Surrogate-model predictions

| Compound | Method | Remark | Work of separation [J/m²] |
|---|---|---|---|
| SiO₂(101) (P4₁2₁2) grown on rhombohedral AlF₃(0001) | estimated r2SCAN+rVV10 | - | 2.61 |
| Ir(111) on W2C(101) (ζ-Fe2N structure) | estimated r2SCAN+rVV10 | this method has passed no lab check, and failed one on pairs that react | 4.71 |
| tetragonal TaAs(101) grown on hexagonal TiB₂(10-11) | estimated r2SCAN+rVV10 | - | 2.69 |
| monoclinic NbSb₂(20-1) grown on ferroelectric orthorhombic HfO₂(100) | estimated r2SCAN+rVV10 | this method failed a lab check: work of separation | 0.79 |
| cementite-type Cr₃C(010) grown on orthorhombic AlInN₂(100) [wurtzite (11-20)] | estimated r2SCAN+rVV10 | this method failed a lab check: work of separation | 3.63 |
| CsCl-type NdCd(111) grown on L10 MnPt(110) | estimated r2SCAN+rVV10 | - | 2.89 |
| C15 MgCu₂(111) grown on orthorhombic HfSi₂(021) | estimated r2SCAN+rVV10 | - | 2.93 |
| P63/mmc Co(0001) on Pm-3m ScRh3(111) | estimated r2SCAN+rVV10 | - | 4.06 |
| cubic ScN(100) grown on trigonal MgI₂(0001) | estimated r2SCAN+rVV10 | - | 0.28 |
| hexagonal Ru(0001) grown on rhombohedral HgIn(01-12) | estimated r2SCAN+rVV10 | - | 2.9 |
| cubic ZnSe(110) grown on orthorhombic PdS₂(001) | estimated r2SCAN+rVV10 | - | 0.26 |
| Fm-3m VN(100) on I4/m Ti5Te4(110) | estimated r2SCAN+rVV10 | - | 1.1 |
| Cr(110)/HfSi₂(101) interface | estimated r2SCAN+rVV10 | this method has passed no lab check, and failed one on pairs that react | 3.61 |
| rock-salt LiF(100) grown on chalcopyrite CuBS₂(103) | estimated r2SCAN+rVV10 | - | 0.29 |
| orthorhombic Ir₃Si₄(100) grown on orthorhombic BaPdS₂(110) | estimated r2SCAN+rVV10 | this method failed a lab check: work of separation | 1.16 |
| Cu(001)/LiGaO₂(010) interface | estimated r2SCAN+rVV10 | this method failed a lab check: a work of adhesion's change between two substrates | 1.34 |
| TiSi₂(010) (Cmcm) grown on rhombohedral NaInSe₂(10-14) | estimated r2SCAN+rVV10 | this method failed a lab check: work of separation | 1.39 |
| P-421m BaSe3(001) on R-3m RbLaS2(0001) | estimated r2SCAN+rVV10 | - | 0.28 |
| hexagonal Ti₂AlC(0001) grown on monoclinic CoGe(001) | estimated r2SCAN+rVV10 | - | 4.5 |
| orthorhombic YGe(010) grown on orthorhombic Ta₅B₆(010) | estimated r2SCAN+rVV10 | - | 3.49 |
| hexagonal YCu₅(0001) grown on tetragonal SrAu₂O₄(110) | estimated r2SCAN+rVV10 | this method failed a lab check: work of separation | 4.25 |
| Y(0001)/WB(110) interface | estimated r2SCAN+rVV10 | this method has passed no lab check, and failed one on pairs that react | 3.57 |
| tetragonal Nb₅Se₄(110) grown on tetragonal YSi₂(001) | estimated r2SCAN+rVV10 | - | 1.09 |
| tetragonal FeNi(001) grown on orthorhombic MgTi₂O₅(110) | estimated r2SCAN+rVV10 | this method failed a lab check: work of separation | 1.49 |
| R-3m Bi4Se3(0001) on Cmcm ZrSi(001) | estimated r2SCAN+rVV10 | - | 1.36 |
| cubic TlBr(110) grown on trigonal Si₃N₄(10-10) | estimated r2SCAN+rVV10 | - | 1.42 |
| fcc Th(111) grown on orthorhombic W₂C(101) | estimated r2SCAN+rVV10 | - | 4.1 |
| monoclinic Nb₂Se(001) grown on orthorhombic FeSe₂(010) | estimated r2SCAN+rVV10 | this method failed a lab check: work of separation | 0.82 |
| fcc Au(111) grown on L12 HfIr₃(110) | estimated r2SCAN+rVV10 | - | 3.39 |
| Ta(110)/VB(111) interface | estimated r2SCAN+rVV10 | this method has passed no lab check, and failed one on pairs that react | 5.08 |
| hexagonal Nb₂AlC(0001) grown on CsCl-type YbIn(100) | estimated r2SCAN+rVV10 | - | 3.34 |
| CuZn(110)/HfGeO₄(112) interface | estimated r2SCAN+rVV10 | this method failed a lab check: a work of adhesion's change between two substrates | 1.54 |